These calculated values have been blurred a little, so none is exact

approximate HSE06 run on wurtzite GaN, vacancy–In complex (V_N–In_Ga) finished: E_bind for neutral pair from neutral constituents (energy released on pairing) = 0.78 eV
approximate HSE06 run on wurtzite AlN, Mg–B complex (Mg_Al–B_Al) finished: E_bind for B_Al^0 + Mg_Al^-1 -> (B_Al–Mg_Al)^-1 (energy released on pairing) = 0.48 eV